Estimates, from a fitted model

Each compound, then its ML-estimated band-gap energy [electronvolts]
CdH8Se2N4Cl2O2 (Pmn21) 3.78
KCd4Sb3 0.37
Na2Sn2O3 2.36
TeSnFe (P21/c) 0.27
ErMg3TlTe2Se3 1.84
Mn3H5C2N3Cl13 4.19
Ge0.1Sn0.9Sb6Te10 0.33
HgMg4S5 2.98
Dy1.94Tb0.06S3 2.65
Ga0.95In0.05Se 2.03
TlYb0.95Lu0.05S2 1.70
KHgAsO4 3.26
KTaMoO6 (Fd-3m) 3.31
BaLi2SiS4 4.22
Sr1.95Ca0.05ScSbO6 3.77
RbSiSbS4 2.59
Co7Cu2Se6N6O14 2.25
Pb0.91Ba0.09TiO3 3.62
InHg4As1.24Br4.76 2.23
CaNb2Yb2O9 4.14
Ga2Li2S6Si (Fdd2) 4.05
Ag2GeO3 1.96
EuHI0.1Br0.9 2.37
Li6Rb5B11S22 3.57